Calculated results with some random noise added

Within approximate DFT-HSE06, the (F$_{O}$–Si$_{Zr}$) defect complex in monoclinic ZrO$_2$ (remark: some electrons of Si_Zr(-2) may be the host's own) is found to have a binding energy E$_b$ (isolated defects minus complex) for (F$_{O}$–Si$_{Zr}$)$^{-1}$ from F$_{O}^{+1}$ + Si$_{Zr}^{-2}$ of 0.61 eV. Within approximate DFT-HSE06, the (Bi$_{Ge}$–H$_{i}$) defect complex in diamond-cubic Ge is found to have a binding energy E$_b$ (isolated defects minus complex) for neutral pair from neutral constituents of 1.75 eV. The (Zr$_{Si}$–Zr$_{Si}$) defect complex in low quartz (SiO$_2$) was studied in approximate DFT-HSE06, where its binding energy E$_b$ (isolated defects minus complex) for neutral pair from neutral constituents equals -0.44 eV. The (B$_{C}$–B$_{Si}$) defect complex in 3C-SiC was studied in approximate DFT-HSE06, where its binding energy E$_b$ (isolated defects minus complex) for E$_F$ at midgap equals 0.65 eV. Within approximate DFT-HSE06, the (B$_{Ga}$–S$_{As}$) defect complex in zinc-blende GaAs is found to have a binding energy E$_b$ (isolated defects minus complex) for E$_F$ at the CBM of 0.11 eV. Within approximate DFT-HSE06, C on Si's site next to Ga on Si's site in diamond cubic Si (Fd-3m) is found to have a binding energy E$_b$ (isolated defects minus complex) for (C$_{Si}$–Ga$_{Si}$)$^{-1}$ from C$_{Si}^{0}$ + Ga$_{Si}^{-1}$ of 0.5 eV. As on C's site next to interstitial C in C (Fd-3m) was studied in approximate DFT-HSE06, where its binding energy E$_b$ (isolated defects minus complex) for (As$_{C}$–C$_{i}$)$^{0}$ from As$_{C}^{+1}$ + C$_{i}^{-1}$ equals 4.51 eV. Within approximate DFT-HSE06, Al on Ge's site next to Ga on Ge's site in rutile GeO2 (P42/mnm) is found to have a binding energy E$_b$ (isolated defects minus complex) for (Al$_{Ge}$–Ga$_{Ge}$)$^{0}$ from Al$_{Ge}^{0}$ + Ga$_{Ge}^{0}$ of 0.24 eV. Within approximate DFT-HSE06, the (C$_{B}$–O$_{N}$) defect complex in c-BN is found to have a binding energy E$_b$ (isolated defects minus complex) for E$_F$ at the VBM of -1.41 eV. Within approximate DFT-HSE06, the (Y$_{Hf}$–V$_{O}$) defect complex in HfZrO$_4$ (hafnium zirconium oxide) (Pc, #7) (ordered alloy) is found to have a binding energy E$_b$ (isolated defects minus complex) for (Y$_{Hf}$–V$_{O}$)$^{-3}$ from Y$_{Hf}^{-1}$ + V$_{O}^{-2}$ of -0.06 eV. The (Ca$_{Ga}$–Ge$_{Ga}$) defect complex in wurtzite GaN (P6$_3$mc, #186) was studied in approximate DFT-HSE06, where its binding energy E$_b$ (isolated defects minus complex) for (Ca$_{Ga}$–Ge$_{Ga}$)$^{+1}$ from Ca$_{Ga}^{0}$ + Ge$_{Ga}^{+1}$ equals -0.44 eV. Within approximate DFT-HSE06, the (F$_{O}$–N$_{O}$) defect complex in HfO$_2$ (hafnium oxide) (Pca2$_1$, #29) (remark: the host may rearrange around F_O–N_O(+6); F_O–N_O(+6) may not be converged; the host may rearrange around N_O(+5); N_O(+5) may not be converged) is found to have a binding energy E$_b$ (isolated defects minus complex) for (F$_{O}$–N$_{O}$)$^{+6}$ from F$_{O}^{+1}$ + N$_{O}^{+5}$ of -0.64 eV. The (F$_{O}$–Hf$_{Al}$) defect complex in rhombohedral LaAlO$_3$ (R$\bar{3}$c, #167) was studied in approximate DFT-HSE06, where its binding energy E$_b$ (isolated defects minus complex) for neutral pair from neutral constituents equals -0.47 eV. Within approximate DFT-HSE06, the (V$_{Ga}$–V$_{O}$) defect complex in β-Ga$_2$O$_3$ (C2/m, #12) (remark: v_Ga–v_O can rearrange into a lower defect; the host may rearrange around v_Ga(-2); v_Ga can rearrange into a lower defect) is found to have a binding energy E$_b$ (isolated defects minus complex) for (V$_{Ga}$–V$_{O}$)$^{0}$ from V$_{Ga}^{-2}$ + V$_{O}^{+2}$ of 3.38 eV. Within approximate DFT-HSE06, the (V$_{O}$–V$_{O}$) defect complex in rutile TiO$_2$ (remark: sensitive to the host's soft mode; v_O–v_O(+4) may not be converged) is found to have a binding energy E$_b$ (isolated defects minus complex) for Fermi level at the host's own trapped hole's level of 0.53 eV. The (Y$_{Ca}$–F$_{i}$) defect complex in CaF$_2$ (calcium fluoride) (Fm$\bar{3}$m, #225) was studied in approximate DFT-HSE06, where its binding energy E$_b$ (isolated defects minus complex) for neutral pair from neutral constituents equals 7.69 eV.